Properties predicted by machine learning for known or invented materials (not calculations).

Calculations on Pm-3m PrCd(110) on Pnma CaSc2O4(001) with ML-r2SCAN+rVV10 with HSE06 band edges (remark: this method failed a lab check; 4f levels left out) yield a Schottky barrier height for electrons of 0.85 eV. Calculations on Fm-3m LaS(100) on P21/c La2Si2O7(001) with ML-r2SCAN+rVV10 with HSE06 band edges (remark: this method failed a lab check) yield a Schottky barrier height for electrons of 1.74 eV. Calculations on the Sn(110)/SrTe(100) interface with ML-r2SCAN+rVV10 with HSE06 band edges (remark: this method failed a lab check) yield a Schottky barrier height for electrons of 1.26 eV. Calculations on the LuMg(110)/InSe(0001) [P6₃/mmc] interface, fit 2 with ML-r2SCAN+rVV10 with HSE06 band edges (remark: this method failed a lab check) yield a Schottky barrier height for electrons of 0.70 eV. With ML-r2SCAN+rVV10 with HSE06 band edges, we obtain for the HoMg(110)/ZnGa₂Se₄(100) interface (remark: this method failed a lab check; 4f levels left out) a Schottky barrier height for electrons of 0.79 eV. Calculations on the ScB₂(101̄1)/PrOBr(001) interface with ML-r2SCAN+rVV10 with HSE06 band edges (remark: this method failed a lab check; 4f levels left out) yield a Schottky barrier height for electrons of 1.24 eV. Calculations on Im-3m Mo(110) on I-42m Cu2ZnGeSe4(103) with ML-r2SCAN+rVV10 with HSE06 band edges (remark: this method failed a lab check) yield a Schottky barrier height for electrons of 0.23 eV. Calculations on the TiN(100)/Ba₃P₂O₈(0001) interface with ML-r2SCAN+rVV10 with HSE06 band edges (remark: this method failed a lab check) yield a Schottky barrier height for electrons of 2.87 eV. Calculations on Im-3m Nb(110) on R-3m CaGa2As2(11-20) with ML-r2SCAN+rVV10 with HSE06 band edges (remark: this method failed a lab check) yield a Schottky barrier height for electrons of 0.64 eV. Calculations on P63/mmc Ru(10-11) on P63/mmc K3As(0001) with ML-r2SCAN+rVV10 with HSE06 band edges (remark: this method failed a lab check) yield a Schottky barrier height for electrons of -0.42 eV. With ML-r2SCAN+rVV10 with HSE06 band edges, we obtain for the ZrSi₂(021)/CaSc₂O₄(100) interface (remark: this method failed a lab check) a Schottky barrier height for electrons of 2.07 eV. With ML-r2SCAN+rVV10 with HSE06 band edges, we obtain for P-3m1 SiTe2(10-10) on P-3m1 Mg3Nb6O11(0001) (remark: this method failed a lab check) a Schottky barrier height for electrons of 0.68 eV. With ML-r2SCAN+rVV10 with HSE06 band edges, we obtain for the ScSi(010)/hexagonal GaN(101̄0) interface (remark: this method failed a lab check) a Schottky barrier height for electrons of 0.92 eV. With ML-r2SCAN+rVV10 with HSE06 band edges, we obtain for Fd-3m HfMo2(100) on P-4m2 Si3Ge(110) [diamond structure (100)] (remark: this method failed a lab check) a Schottky barrier height for electrons of 0.39 eV. Calculations on the δ-NbN(100)/Ga₂S₃(010) interface with ML-r2SCAN+rVV10 with HSE06 band edges (remark: this method failed a lab check) yield a Schottky barrier height for electrons of 1.19 eV. Calculations on the MoP(101̄0)/tetragonal GeO₂(100) interface with ML-r2SCAN+rVV10 with HSE06 band edges (remark: this method failed a lab check) yield a Schottky barrier height for electrons of 0.23 eV. Calculations on the TaC(100)/CuPN₂(101) interface with ML-r2SCAN+rVV10 with HSE06 band edges (remark: this method failed a lab check) yield a Schottky barrier height for electrons of 1.96 eV. Calculations on the Au(100)/Ca₃WO₆(001) interface with ML-r2SCAN+rVV10 with HSE06 band edges (remark: this method failed a lab check) yield a Schottky barrier height for electrons of 1.69 eV. Calculations on the Ta₂GaC(0001)/ZnSb₂O₆(100) interface, fit 3 with ML-r2SCAN+rVV10 with HSE06 band edges (remark: this method failed a lab check) yield a Schottky barrier height for electrons of -0.58 eV. With ML-r2SCAN+rVV10 with HSE06 band edges, we obtain for the FeAl₃Si₂(100)/Mg₄Nb₂O₉(0001) interface (remark: this method failed a lab check) a Schottky barrier height for electrons of 0.67 eV. Calculations on the Tc(101̄0)/AlGaN₂(100) [wurtzite (11-20)] interface, fit 3 with ML-r2SCAN+rVV10 with HSE06 band edges (remark: this method failed a lab check) yield a Schottky barrier height for electrons of 1.93 eV. Calculations on P6/mmm AlB2(10-12) on P-3m1 SrMg2Sb2(0001), fit 2 with ML-r2SCAN+rVV10 with HSE06 band edges (remark: this method failed a lab check) yield a Schottky barrier height for electrons of 0.71 eV. Calculations on Fm-3m Au(111) on R3m BaTiO3(11-20) with ML-r2SCAN+rVV10 with HSE06 band edges (remark: this method failed a lab check) yield a Schottky barrier height for electrons of 0.81 eV. Calculations on the TiW(100) [bcc (100)]/CaMg₂Sb₂(0001) interface with ML-r2SCAN+rVV10 with HSE06 band edges (remark: this method failed a lab check) yield a Schottky barrier height for electrons of 0.26 eV.